| Compound | Functional | VBM of the film relative to the substrate [eV] |
|---|---|---|
| R-3m NaInS2(10-14) on R-3m Ca2PI(10-14), fit 2 | ML-r2SCAN+rVV10 with HSE06 band edges | -1.45 |